According to ML-DFT-PBEsol, Pu2PSe (space group R-3m) has a bulk modulus of 82 GPa.

According to ML-r2SCAN+rVV10, alpha-Ca2SiO4 (space group P-3m1) has a bulk modulus of 102 GPa.